Estimates for ideal, clean interfaces

formula & functional & remark & work of separation [J/m²] \\
\hline
film of CsCl-type TiRe(100) on rhombohedral Ba$_{3}$Nb$_{2}$O$_{8}$(01$\bar{1}$2) & ML-predicted r2SCAN+rVV10 & this method failed a lab check: work of separation & 1.3 \\